Estimates, from a fitted model

# ML-estimated formation enthalpy [eV/atom]; ML-estimated Young's modulus E [GPa]; ML-estimated Debye temperature Θ_D [K]
Ba3.2Sr0.8As2.6 | -1.24 43.4 182
NiPb | -0.04 102 212
Ba4As3 | -1.27 45.2 178
Li3ScS3 | -1.79 83 454
Ge3In2 | 0.02 63 213
FeCS3 | -0.24 55 299
Mn3N4 | -0.13 147 485
Cr2H4IrO10 | -1.24 43.6 305
ErSb2Te2Cl5 | -1.20 28.1 164
Sc3Sn2 | -0.78 125 327
CaBi3 | -0.47 34.8 122
Zr0.75Ti0.25Br3.23 | -1.57 20.4 139
Sr3(AsO4)2 | -2.62 104 388
In3PO7 | -2.14 145 416
Rb3ZnBr5 | -1.81 16.7 132
Ca8Fe6SnO19 | -2.53 146 485
Cs0.75Tl0.25Cu2O2 | -0.95 44.6 205
CsPO3 [P31] | -2.59 31.5 237
Cs2GeHgS4 | -0.93 21.5 140
Rb3P11 | -0.32 20.2 188
Mg2Sc [P63/mmc] | -0.11 70 393
Mn0.096Cu1.824O0.96N0.12 [Pn-3m] | -0.57 47.6 233
Sr2TaMn2BiO10 | -2.52 180 412
NbBrF8 [Pcca] | -2.23 20.2 186